Estimates for ideal, clean interfaces

Task: estimate the ML-r2SCAN+rVV10 result for R-3m RbTbSe2(10-14) on R-3m Ca2PI(10-14).
Answer: work of interfacial separation 0.92 J/m2

Task: estimate the ML-r2SCAN+rVV10 result for Pd13Te3 (111) on HoTl (111).
Answer: work of interfacial separation 3.69 J/m2

Q: What does ML-r2SCAN+rVV10 give for Mg (10-10) on ZrH2 (101)?
A: The work of interfacial separation is 1.56 J/m2.

Q: What does ML-r2SCAN+rVV10 give for ThRh3 (100) on CuGaTe2 (110) (remark: this method failed a lab check: work of separation)?
A: The work of interfacial separation is 2.84 J/m2.

Q: What does ML-r2SCAN+rVV10 give for ScB2 (0001) on SrF2 (111) (remark: this method failed a lab check: work of separation)?
A: The work of interfacial separation is 0.78 J/m2.

Q: What does ML-r2SCAN+rVV10 give for ScPt (110) on orthorhombic CsPbBr3 (010) (remark: this method failed a lab check: work of separation)?
A: The work of interfacial separation is 1.09 J/m2.

Task: estimate the ML-r2SCAN+rVV10 result for C2/m Pt3Si(11-1) on C2/m NbTe2(20-1).
Answer: work of interfacial separation 1.24 J/m2

Task: estimate the ML-r2SCAN+rVV10 result for ErSb (100) on Ni3Ge (111).
Answer: work of interfacial separation 2.11 J/m2

Task: estimate the ML-r2SCAN+rVV10 result for TiB2 (10-11) on LiF (100) (remark: this method failed a lab check: work of separation).
Answer: work of interfacial separation 0.72 J/m2

Task: estimate the ML-r2SCAN+rVV10 result for K(110) on Al-ended AlB2(0001) (aluminium diboride structure) (remark: this method has passed no lab check, and failed one on pairs that react).
Answer: work of separation (WoS) 0.81 J/m2

Q: What does ML-r2SCAN+rVV10 give for LaRh2 (111) on ZrNi3 (0001)?
A: The work of interfacial separation is 3.5 J/m2.

Q: What does ML-r2SCAN+rVV10 give for RbN3 (001) on Li2Se (110)?
A: The work of interfacial separation is 0.64 J/m2.

Task: estimate the ML-r2SCAN+rVV10 result for Pt (110) on Si (100) (remark: this method failed a lab check: work of separation).
Answer: work of interfacial separation 4.69 J/m2

Q: What does ML-r2SCAN+rVV10 give for I4/mmm TiAl3(001) on Pnma PdGe(101)?
A: The work of interfacial separation is 2.84 J/m2.

Task: estimate the ML-r2SCAN+rVV10 result for Fm-3m Co(100) on Fm-3m Pt(111).
Answer: work of interfacial separation 5.07 J/m2

Q: What does ML-r2SCAN+rVV10 give for ZrRh3 (111) on MoSe2 (0001) (remark: this method failed a lab check: work of separation)?
A: The work of interfacial separation is 1.8 J/m2.

Task: estimate the ML-r2SCAN+rVV10 result for I-42d CuBSe2(101) on F-43m ZnSe(110).
Answer: work of interfacial separation 0.65 J/m2

Q: What does ML-r2SCAN+rVV10 give for YGe3 (001) on RbSmS2 (0001) (remark: this method failed a lab check: work of separation)?
A: The work of interfacial separation is 0.29 J/m2.

Q: What does ML-r2SCAN+rVV10 give for Zn (0001) bonded to YSi (010) (remark: this method has passed no lab check, and failed one on pairs that react)?
A: The work of separation (WoS) is 1.86 J/m2.

Task: estimate the ML-r2SCAN+rVV10 result for YCuS2 (100) on K2MgH4 (001).
Answer: work of interfacial separation 0.35 J/m2

Q: What does ML-r2SCAN+rVV10 give for Fm-3m Ir2P(100) on R-3m Al4C3(0001) (remark: this method failed a lab check: work of separation)?
A: The work of interfacial separation is 3.53 J/m2.

Q: What does ML-r2SCAN+rVV10 give for Fm-3m Au(100) on R-3m RbDyO2(0001) (remark: this method failed a lab check: work of separation)?
A: The work of interfacial separation is 0.52 J/m2.

Q: What does ML-r2SCAN+rVV10 give for Fe (100) on MoN (11-20)?
A: The work of interfacial separation is 4.29 J/m2.

Task: estimate the ML-r2SCAN+rVV10 result for BaPd (010) on RbNdSe2 (10-14) (remark: this method failed a lab check: work of separation).
Answer: work of interfacial separation 0.75 J/m2